compound & symmetry & method & reflectivity for light of wavelength 650 nm [%] \\
\hline
Ba2SrPd2 & Immm & ML-DFT (r2SCAN) & 45.1 \\
CaCoB & P4/nmm, tetragonal & ML-DFT (r2SCAN) & 49.0 \\
Sr$_{4}$Mg$_{3}$Ag & P4/mmm, tetragonal & ML-DFT (r2SCAN) & 49.5 \\
ThOsSi$_{3}$ & I4mm, tetragonal & ML-DFT (r2SCAN) & 54.1 \\
Hf$_{3}$Sc$_{4}$Al$_{3}$Ga$_{2}$Ir$_{4}$ & Amm2, orthorhombic & ML-DFT (r2SCAN) & 51.7 \\
Ta$_{4}$In$_{5}$Al$_{2}$ & P2/m, monoclinic & ML-DFT (r2SCAN) & 53.4 \\
Lu$_{6}$Ge$_{2}$SiTe$_{3}$ & C2/m, monoclinic & ML-r²SCAN+rVV10 & 41.1 \\
Mg2LaAl3 & P-6m2 & ML-DFT (r2SCAN) & 65.8 \\
La$_{3}$ZrV$_{9}$Fe$_{2}$Cu$_{3}$ & P-6m2, hexagonal & ML-DFT (r2SCAN) & 59.5 \\
Mg2CuAl3 & P63/mmc & ML-DFT (r2SCAN) & 76.8 \\
Sr$_{6}$Ga$_{4}$PdRh$_{5}$Au$_{8}$ & Cm, monoclinic & ML-DFT (r2SCAN) & 56.9 \\
Y$_{2}$Rh$_{3}$Pt & R-3m, rhombohedral & ML-DFT (r2SCAN) & 65.3 \\